Values estimated by a neural network for known or invented materials.

[ML-r²SCAN] CsSbClF3 (I-42m, No. 121): Debye temperature T_D = 158 K
[ML-r²SCAN] Ga2YLaO6 (I-4, No. 82): ΔE to next CB = 1.45 eV